Predictions of a model fitted to DFT for materials that may not exist:

formula	symmetry	functional	ΔH$_f$ (incl. SOC) [eV/atom]
Y2NiSn2	C2/m	ML-r²SCAN	-0.75